At the ML-r2SCAN level, orthorhombic Cs₂KGdF₆ [Immm, #71] shows a hole mass of 14 mₑ.

At the ML-r2SCAN level, the tetragonal Rb₂Na₄Mg₂O₅(101) surface [P4₂/mnm, #136] shows an E_vac − E_VBM of 2.7 eV.

At the ML-r2SCAN level, tetragonal Sn₅Sb₂Se₈ [I4/mmm, #139] shows a bulk modulus B of 44 GPa.

According to ML-r2SCAN+rVV10, rhombohedral BSe [R3m, #160] has a hole mass of 0.5 mₑ.

According to ML-r2SCAN and HSE06, orthorhombic Ta₂FeP₂RuN₁₄F₂ [Cmmm, #65] has an ε_∞ of 5.4.

According to ML-r2SCAN+rVV10, amorphous Zn68Ge27In5 oxide (remark: a learned potential made the glass) has a mass density of 5.3 g/cc.

According to ML-r2SCAN+rVV10, tetragonal CaBeF₄ [I4₁/amd, #141] has an enthalpy of formation of -3.9 eV/atom.

According to ML-r2SCAN, the monoclinic Cd₂SiO₄(101̄) surface [P2₁/c, #14] has an E_vac − E_VBM of 6.6 eV.

According to ML-r2SCAN+rVV10, ML ZrNCl contacted by NiSi₂(110) has an unrelaxed W_sep of 0.3 J/m^2.

At the ML-r2SCAN+rVV10 level, lanthanum boron calcium oxynitride glass (B/(La+B+Ca) = 0.33, Ca/(La+B+Ca) = 0.16, N/(N+O) = 0.4) (remark: a learned potential made the glass) shows a mass density of 5.0 g/cc.

According to ML-HSE06, Li2SrW2O8 [R-3] has an estimated band gap of 6.6 eV.

According to ML-r2SCAN+rVV10, Se₀.₆₃Si₀.₁₉Ga₀.₁₈ glass (remark: a learned potential made the glass) has a formation energy per atom of -0.5 eV/atom.

According to ML-r2SCAN+rVV10, monoclinic P₁₆H₁₀ [P2₁/c, #14] has a modulus of elasticity in shear of 5 GPa.

At the ML-r2SCAN+rVV10 with HSE06 band edges level, RuSi(110) on an YCuS₂(100) substrate shows a valence band offset E_v(RuSi) − E_v(YCuS₂) of 1.3 eV.

According to ML-RPBE, the tetragonal YPd₃Si(001) surface [P4mm, #99] has a DFT (RPBE) adsorption energy for C* of 2.7 eV.

According to ML-r2SCAN, tetragonal MgNi₂Au [P4/mmm, #123] has a bulk modulus B of 141 GPa.